ML estimates for known or invented materials (not first-principles results)

Formula; Theory; Remark; Gate threshold voltage shift [V]
SiO2/HfO2 (amorphous, oxide dipole layer with Dy/Ge = 50/50); ML-r²SCAN; "a learned potential made the glass; this method failed a lab check; the HfO2 is largely crystalline"; -0.20
SiO2/HfO2 (amorphous, oxide dipole layer with Dy/Ce = 50/50); ML-r²SCAN; "a learned potential made the glass; this method failed a lab check; the HfO2 is largely crystalline"; -0.45
SiO2/HfO2 (amorphous, oxide dipole layer with Ti/Sr = 75/25); ML-r²SCAN; "a learned potential made the glass; this method failed a lab check; the HfO2 is largely crystalline"; -0.39
SiO2/HfO2 (amorphous, oxide dipole layer with Gd/Ca = 75/25); ML-r²SCAN; "a learned potential made the glass; this method failed a lab check; the HfO2 is largely crystalline"; -0.59
SiO2/HfO2 (amorphous, oxide dipole layer with Sr/Al = 75/25); ML-r²SCAN; "a learned potential made the glass; this method failed a lab check; the HfO2 is largely crystalline"; -0.89
SiO2/HfO2 (amorphous, oxide dipole layer with Al/Sm = 75/25); ML-r²SCAN; "a learned potential made the glass; this method failed a lab check; the HfO2 is largely crystalline"; -0.08
amorphous SiO2/HfO2 with an oxide layer of Ho; ML-r²SCAN; "a learned potential made the glass; this method failed a lab check; the HfO2 is largely crystalline"; -0.34
SiO2/HfO2 (amorphous, oxide dipole layer with V/Ga = 75/25); ML-r²SCAN; "a learned potential made the glass; this method failed a lab check; the HfO2 is largely crystalline"; -0.11
amorphous SiO2/HfO2 with an oxide layer of 50% V and 50% Ti; ML-r²SCAN; "a learned potential made the glass; this method failed a lab check; the HfO2 is largely crystalline"; -0.21
SiO2/HfO2 (amorphous, oxide dipole layer with B/Bi = 50/50); ML-r²SCAN; "a learned potential made the glass; this method failed a lab check; the HfO2 is largely crystalline"; -0.60
amorphous SiO2/HfO2 with an oxide layer of Tm, at 10.9×10¹⁴ cations/cm²; ML-r²SCAN; "a learned potential made the glass; this method failed a lab check; the HfO2 is largely crystalline"; -0.24
SiO2/HfO2 (amorphous, oxide dipole layer with Sn/La = 75/25); ML-r²SCAN; "a learned potential made the glass; this method failed a lab check; the HfO2 is largely crystalline"; -0.20
amorphous SiO2/HfO2 with an oxide layer of 75% Ta and 25% Ce; ML-r²SCAN; "a learned potential made the glass; this method failed a lab check; the HfO2 is largely crystalline"; -0.38
amorphous SiO2/HfO2 with an oxide layer of Y, at 3.6×10¹⁴ cations/cm²; ML-r²SCAN; "a learned potential made the glass; this method failed a lab check; the HfO2 is largely crystalline"; -0.39
SiO2/HfO2 (amorphous, oxide dipole layer with Ti/B = 75/25); ML-r²SCAN; "a learned potential made the glass; this method failed a lab check; the HfO2 is largely crystalline"; -0.10
SiO2/HfO2 (amorphous, oxide dipole layer with Ac/Li = 75/25); ML-r²SCAN; "a learned potential made the glass; this method failed a lab check; the HfO2 is largely crystalline"; -0.70